Surrogate-model predictions for materials that may not exist.

monoclinic RbBSe$_3$ (P2$_1$/c, #14), H$_{\mathrm{i}}$
functional: ML-r2SCAN+rVV10 with HSE06 band edges
remark: further charges may be stable
transition level above valence band (0/-1): 0.86 eV

tetragonal Pt$_3$SbS$_4$(102) surface (I-42m, #121)
functional: ML-RPBE
adsorption energy of OOH by RPBE: 3.87 eV

amorphous Si1O0.8N0.8 on GaN
functional: ML-r2SCAN with hybrid band edges
remark: a learned potential made the glass; this method failed a lab check
electron barrier: 3.03 eV

CaAl$_2$/4H-SiC (000-1) contact
functional: ML-r2SCAN with HSE06 band edges
remark: this method failed a lab check
electron barrier: 1.94 eV

monoclinic Sc$_5$Mg$_3$Nd$_2$Na$_3$Te$_3$O$_{24}$ (P2$_1$, #4)
functional: ML-r2SCAN+rVV10
formation energy: -2.80 eV per atom

non-crystalline AgAsSe (atomic ratio Ag:As:Se = 4:35:61)
functional: ML-r2SCAN+rVV10
remark: a learned potential made the glass
Young's modulus: 17.0 GPa

Fd-3m Ge (110) grown on P3$_1$21 BaZnO$_2$ (0001)
functional: ML-r2SCAN+rVV10
remark: this method failed a lab check
work of separation: 1.61 J/m²

non-crystalline Al$_{37.7}$Sr$_{2.8}$O$_{59.4}$
functional: ML-r2SCAN with HSE06's shift
remark: a learned potential made the glass; this method failed a lab check
predicted Tauc gap: 5.49 eV

orthorhombic Ni$_2$Co$_9$In$_8$Hf$_3$Ba$_2$ (Pmma, #51)
functional: ML-r²SCAN
shear modulus: 36.6 GPa

monoclinic SrGeTe$_3$ (C2/m, #12)
functional: ML-r2SCAN+rVV10
predicted band gap: 0.42 eV

tetragonal Tl$_4$Ti$_6$K$_2$S$_{27}$ (I-4m2, #119)
functional: ML-r2SCAN+rVV10
hole mass: 2.20 m_e

tetragonal GaRbTe$_2$ (I4/mcm, #140)
functional: ML-r2SCAN+rVV10
remark: without LO-TO splitting
highest zone-center phonon: 225 cm⁻¹

Ba2YGaS5 (Cmc21)
functional: ML-r2SCAN+rVV10
remark: without LO-TO splitting
highest zone-center phonon: 384 cm⁻¹

Pm-3m PdCu$_3$ (100)/I4/mmm Ba$_2$PbO$_4$ (001)
functional: ML-r2SCAN+rVV10 with HSE06 band edges
remark: this method failed a lab check
electron barrier: -0.06 eV

rhombohedral CuSb$_2$Te$_4$(0001) surface (R-3m, #166)
functional: ML-r2SCAN+rVV10
work function: 4.93 eV

rhombohedral Ni$_3$La$_8$C$_{18}$S$_3$ (R3m, #160), Ni$_{\mathrm{i}}$
functional: ML-r2SCAN with HSE06 band edges
remark: further charges may be stable
transition level above valence band (0/-1): 0.83 eV

hexagonal AuNb$_4$C$_2$As (P-6m2, #187)
functional: ML-r²SCAN
formation energy: -0.62 eV per atom

rhombohedral GaScO$_3$ (R-3c, #167)
functional: ML-r2SCAN+U
shear modulus: 90 GPa

tetragonal Mg$_4$RbAs$_3$ (P4/mmm, #123)
functional: ML-HSE
predicted band gap: 1.76 eV

monoclinic Ag$_2$Rb$_3$CsSb$_2$ (Pm, #6), temperature: 300
functional: ML-r2SCAN+rVV10
mean lattice thermal conductivity with one isotope of each element at 300 K by the Boltzmann equation in r2SCAN: 0.57 W/(m K)

MgTaZr2C (P4/mmm)
functional: ML-r²SCAN
predicted band gap: 0.00 eV

tetragonal CdMgGe$_2$As$_4$ (I-4, #82), Al$_{\mathrm{Mg}}$, at the allowed chemical potentials that minimize its formation energy
functional: ML-r2SCAN+rVV10 with HSE06 band edges
remark: further charges may be stable
formation energy with Fermi level in mid gap: 0.25 eV

F-43m AlP (110) grown on Fm-3m ScAs (100)
functional: ML-r2SCAN+rVV10
remark: this method failed a lab check
work of separation: 0.84 J/m²

SrPtIn (Pnma)
functional: ML-r²SCAN
phonon-limited resistivity at 300 K: 23.6 μΩ cm

tetragonal BeZn$_3$S$_4$ (I-42m, #121), Li$_{\mathrm{Be}}$, at the allowed chemical potentials that minimize its formation energy
functional: ML-r2SCAN with HSE06 band edges
remark: further charges may be stable
formation energy with Fermi level in mid gap: -0.26 eV

KTaO$_3$/NaTaO$_3$ heterojunction, coherently strained to (001)-oriented BaSn$_{0.5}$Ti$_{0.5}$O$_3$
functional: an ML model of a dielectric-dependent hybrid with spin–orbit coupling
remark: this method failed a lab check
hole barrier from the first layer into the second: 0.01 eV

Al$_{0.125}$Ga$_{0.875}$As$_{0.625}$Sb$_{0.375}$/In$_{0.5}$Al$_{0.5}$As$_{0.5}$Sb$_{0.5}$ heterojunction, coherently strained to (001)-oriented In$_{0.875}$Al$_{0.125}$As
functional: ML-HSE06 with spin–orbit coupling
remark: this method failed a lab check
electron barrier from the first layer into the second: 0.38 eV

MgMo2Se5 (Cmcm)
functional: ML-r2SCAN+U
hole mass: 1.39 m_e

triclinic C$_{28}$H$_{32}$N$_6$(-221) surface (P-1, #2)
functional: ML-r2SCAN+rVV10
surface energy: 0.12 J/m²

I4mm BaSrTi$_2$O$_6$ (100) [perovskite (110)] grown on Fd-3m Si (100), lattice match 4
functional: ML-r2SCAN+rVV10
remark: this method failed a lab check
work of separation: 1.70 J/m²

LaAu5 (C2/m)
functional: ML-r²SCAN
shear modulus: 20.2 GPa

monoclinic Ti$_5$Li$_7$O$_{12}$(10-1) surface (C2/m, #12)
functional: ML-r²SCAN
work function: 2.31 eV